ML-r2SCAN+rVV10 gives K<sub>3</sub>BiSe<sub>3</sub> (P2<sub>1</sub>3) (calculated at 300 K) a κ<sub>lat</sub> of 0.5 W/(m K).

ML-r2SCAN gives K<sub>5</sub>Pr<sub>2</sub>C<sub>4</sub>O<sub>13</sub>F (P2<sub>1</sub>/m) (remark: 4f levels left out) a pressure coefficient of the band gap dE_g/dP of 43 meV/GPa.

ML-r2SCAN predicts that Nb12NiAu3 (Pmmm) has a plasmonic figure of merit −ε′/ε″ at 633 nm of 0.2.

ML-r2SCAN gives CuZnAl4 (P4/mmm) a Young modulus of 142 GPa.

ML-r2SCAN predicts that B<sub>2</sub>TeS<sub>6</sub> (P321) has a maximum d<sub>33</sub> over all directions of 3 pC/N.

ML-r2SCAN+U predicts that caesium tetramolybdate (P6<sub>3</sub>) has a predicted min. direct gap of 3.3 eV.

ML-r2SCAN predicts that ordered SrMg<sub>0.75</sub>Cd<sub>0.25</sub>SO (Fmm2) has a hole density-of-states effective mass of 2.2 m₀.

ML-r2SCAN gives ordered Y<sub>3</sub>CTe<sub>1.5</sub>Se<sub>0.5</sub> (C2/m) a stiffness coefficient c<sub>44</sub> of 64 GPa.

ML-HSE06+D3 gives Cr₄O₂TeSeS₂ (Cm) a predicted min. direct gap of 1.0 eV.

ML-r2SCAN gives NiSi3P3 (P42/mnm) a bulk resistivity × electron mean free path of 29 ×10⁻¹⁶ Ω m².

ML-r2SCAN gives Sc<sub>2</sub>Cu<sub>2</sub>AuAl<sub>3</sub> (Cm) an absorptive part of the interband relative permittivity at 0.5 eV of 45.

ML-r2SCAN+U shifted to the HSE06 gap predicts that Zn<sub>2</sub>SiGe<sub>4</sub>O<sub>12</sub> (P4/nbm) has an Abbe value of 52.